Q: What does an ML model of the study of a defect (r2SCAN+rVV10, against HSE06's band edges, with one trapped carrier's self-interaction removed) give for an Al dopant on a Ga site (AlGa) in AgGaMg2Te4 (I-42m) (remark: further charges may be stable)?
A: The E_form (mid-gap Fermi level, growth conditions favoring the defect) is -0.04 eV.

Task: estimate the ML-r2SCAN with HSE06 band edges result for Hf on S's site in PdHf2S4 (C2/m) (in the growth that favours it most) (remark: further charges may be stable).
Answer: midgap formation energy 4.94 eV

Q: What does an ML model of the study of a defect (r2SCAN, against HSE06's band edges, with one trapped carrier's self-interaction removed) give for a Sc dopant on a Si site (ScSi) in Ba5N6Si2 (C2/c) (remark: further charges may be stable)?
A: The E_form (mid-gap Fermi level, growth conditions favoring the defect) is 1.11 eV.

Task: estimate the ML model of the study of a defect (r2SCAN, against HSE06's band edges, with one trapped carrier's self-interaction removed) result for a Pm dopant on a Bi site (PmBi) in bismuth tantalate (P2/c) (remark: further charges may be stable).
Answer: E_form (mid-gap Fermi level, growth conditions favoring the defect) 0.06 eV

Q: What does ML-r2SCAN with HSE06 band edges give for a La dopant on a Ba site (LaBa) in barium metaniobate (Pbam) (in the growth that favours it most) (remark: further charges may be stable)?
A: The midgap formation energy is -1.37 eV.

Task: estimate the ML-r2SCAN with HSE06 band edges result for a Si dopant on a Ga site (SiGa) in chalcopyrite Ga0.5Al0.5P (in the growth that favours it most) (remark: further charges may be stable).
Answer: midgap formation energy 0.01 eV

Task: estimate the ML-r2SCAN with HSE06 band edges result for Si on Al's site in AgAlW2O8 (P2/c) (in the growth that favours it most) (remark: further charges may be stable).
Answer: midgap formation energy 1.70 eV

Q: What does ML-r2SCAN with HSE06 band edges give for a N vacancy (VN) in N4Nb2Ni (C2/c) (in the growth that favours it most) (remark: further charges may be stable)?
A: The midgap formation energy is 0.68 eV.